Al12Zn3In (P4/mmm) by ML-DFT-r2SCAN => interband ε2 at 1.25 eV 29.9
Sr4Au3Rh (No. 25) by ML-DFT-r2SCAN => interband ε2 at 1.25 eV 17.5
TaNb4Zn (No. 123) by ML-DFT-r2SCAN => interband ε2 at 1.25 eV 38.7
Sc2ZnBi4PRu (No. 121) by ML-r²SCAN+rVV10 => interband ε2 at 1.25 eV 28.1